Learned estimates of DFT results for materials that may not exist

Formula  Symmetry  System  Theory  Remark  Result
Ir<sub>2</sub>Sc<sub>5</sub>Zn<sub>4</sub>(101) surface  Pbam, No. 55  -  ML-r2SCAN  -  surface energy γ 1.51 J m⁻²
Pb(001)/fluorite-structured CaF<sub>2</sub>(111) interface  -  -  ML-r2SCAN+rVV10  this method failed a lab check  work of interfacial separation per unit area 0.24 J m⁻²
Ba3EuRu2O9  P63/mmc  (0001) surface  ML-r2SCAN  -  E<sub>vac</sub> − E<sub>F</sub> 2.32 eV
amorphous Al46Si39Hf15 oxide  -  -  ML-r2SCAN+rVV10  a learned potential made the glass  tensile modulus 105 GPa
interface of InGaAs (In content 56.25%) with Hg<sub>0.1875</sub>Cd<sub>0.5</sub>Mg<sub>0.3125</sub>Se grown on InP(001)  -  -  ML-HSE06+SOC  this method failed a lab check  CBM of the second layer relative to the first layer 0.10 eV
a-Mg<sub>0.48</sub>Li<sub>0.31</sub>Si<sub>0.21</sub>O<sub>1.055</sub>  -  -  ML-r2SCAN with HSE06's shift  a learned potential made the glass; this method failed a lab check  predicted E<sub>g</sub> (Tauc) 5.14 eV
F<sub>6</sub>InNaRh  C2, No. 5  -  ML-r2SCAN+U and HSE06  -  static ε<sub>r</sub> 5.74
cubic BaO(100)/orthorhombic OsP<sub>2</sub>(101)  -  -  ML-r2SCAN+rVV10  this method failed a lab check  interface separation energy 1.11 J m⁻²
Ca<sub>3</sub>HfO<sub>5</sub>  P2<sub>1</sub>/c, No. 14  -  ML-r2SCAN  -  electron effective mass m* 0.85 m_0
Co3Ge on amorphous ZrO2  -  -  ML-r2SCAN  a learned potential made the glass; this method failed a lab check  Φ<sub>m</sub>,eff 4.37 eV
tetragonal Cu<sub>2</sub>CdSiTe<sub>4</sub>(110)/tetragonal Cu<sub>2</sub>CdSiTe<sub>4</sub>(001)  -  -  ML-r2SCAN+rVV10  this method failed a lab check  interface separation energy 0.56 J m⁻²
LaMoN<sub>3</sub>  R3c, No. 161  -  ML-r2SCAN+rVV10  -  compression modulus 160 GPa
AlAu<sub>3</sub>Ca<sub>2</sub>  Fmmm, No. 69  -  ML-r2SCAN+D4  -  E<sub>f</sub> -0.73 eV atom⁻¹
Ru2IrO7  C2/c  (11-1) surface  ML-r2SCAN+rVV10  -  E<sub>vac</sub> − E<sub>F</sub> 6.43 eV
PdPt<sub>3</sub>Sc<sub>4</sub>  P4/mmm, No. 123  -  ML-r2SCAN  -  E<sub>f</sub> -1.21 eV atom⁻¹
a-Mg<sub>0.11</sub>Si<sub>0.48</sub>Se<sub>0.41</sub>  -  -  ML-r2SCAN with HSE06's shift  a learned potential made the glass; this method failed a lab check  predicted E<sub>g</sub> (Tauc) 1.97 eV